Approximate values: calculated results with some random noise added.

In approximate PBE0, the binding energy for Sc_Hf′ + Y_Hf′ → (Sc_Hf-Y_Hf)′′ (energy released on pairing) associated with a substitutional scandium impurity at the hafnium site adjacent to a substitutional yttrium impurity at the hafnium site in monoclinic ordered Hf0.5Zr0.5O2 (Pc, atomically ordered alloy) is -0.8 eV.
With the approximate DFT-HSE06 functional, the binding energy for Ge_La′′′ + Si_La′ → (Ge_La-Si_La)′′′′ (energy released on pairing) for a substitutional germanium impurity at the lanthanum site adjacent to a substitutional silicon impurity at the lanthanum site in A-La2O3 (remark: some electrons of Ge_La–Si_La(-4) may be the host's own; Ge_La–Si_La(-4) may not be converged; the host may rearrange around Ge_La–Si_La(-4)) works out to -0.4 eV.
Next is a substitutional carbon impurity at the oxygen site adjacent to a substitutional germanium impurity at the silicon site in alpha-quartz O2Si (remark: C_O–Ge_Si can rearrange into a lower defect), where approximate DFT-HSE06 puts the binding energy for C_O′ + Ge_Si^{×} → (C_O-Ge_Si)′ (energy released on pairing) at 0.58 eV.
The approximate DFT-r2SCAN prediction for the binding energy for Al_C′ + V_C′ → (Al_C-V_C)′′ (energy released on pairing) of a substitutional aluminum impurity adjacent to a monovacancy in cubic C (Fd-3m) is 6.09 eV.
This section concerns Ti on Al's site next to Zn on Al's site in alpha-Al2O3 (R-3c), whose binding energy for Ti_Al^{•} + Zn_Al^{×} → (Ti_Al-Zn_Al)^{•} (energy released on pairing) in approximate PBE0 is 0.05 eV.
If you need the binding energy for B_Si′ + O_i′′ → (B_Si-O_i)′′′ (energy released on pairing) for a substitutional boron impurity at the silicon site adjacent to an interstitial oxygen atom in beta-N4Si3 (P63/m) (remark: the host may rearrange around B_Si–O_i(-3); B_Si–O_i can rearrange into a lower defect; the host may rearrange around O_i(-2)), approximate DFT-HSE06 gives about -0.51 eV.
The approximate DFT-r2SCAN value of the binding energy for Mo_In^{•••} + N_O^{••••} → (Mo_In-N_O)^{•••••••} (energy released on pairing) for a substitutional molybdenum impurity at the indium site adjacent to a substitutional nitrogen impurity at the oxygen site in c-In2O3 (remark: the host may rearrange around Mo_In–N_O(+7); Mo_In–N_O(+7) may not be converged) is -3.4 eV.
For the binding energy for EF at the VBM (energy released on pairing) for a substitutional silver impurity at the cadmium site adjacent to a substitutional chlorine impurity at the tellurium site in zinc-blende CdTe (F-43m), the approximate DFT-HSE06 value is about 0.67 eV.
Question: For Al on Si's site next to N on O's site in HfSiO4 (I41/amd), what is the binding energy for Al_Si′ + N_O^{••••} → (Al_Si-N_O)^{•••} (energy released on pairing) in approximate DFT-HSE06? Answer: about 3.7 eV.
The binding energy for EF at the CBM (energy released on pairing) that approximate DFT-HSE06 assigns to a substitutional titanium impurity at the hafnium site adjacent to an interstitial nitrogen atom in monoclinic HfO2 (remark: a lower state of Ti_Hf–N_i(-4) may be missing; Ti_Hf–N_i can rearrange into a lower defect; N_i(-3) can rearrange into a lower defect; the host may rearrange around N_i(-3); N_i can rearrange into a lower defect) is about -0.32 eV.
Question: For Be on Ga's site next to F on N's site in wurtzite GaN (P63mc), what is the binding energy for EF at the CBM (energy released on pairing) in approximate DFT-HSE06? Answer: about 1.33 eV.
For the fluorine vacancy adjacent to the fluorine vacancy in fluorite CaF2, we find the approximate DFT-r2SCAN binding energy for V_F^{×} + V_F^{×} → (V_F-V_F)^{×} (energy released on pairing) to be about 0.49 eV.
Note on a substitutional lithium impurity at the aluminum site adjacent to a substitutional zinc impurity at the aluminum site in wurtzite AlN (P63mc): binding energy for Li_Al^{×} + Zn_Al^{×} → (Li_Al-Zn_Al)^{×} (energy released on pairing) with approximate DFT-r2SCAN is about 0.1 eV.
The approximate DFT-HSE06 data give the binding energy for Si_C^{×} + vanadium_Si′ → (Si_C-vanadium_Si)′ (energy released on pairing) for Si on C's site next to vanadium (V, which isn't a vacancy) on Si's site in 4H-SiC (P63mc) as about 0.57 eV.
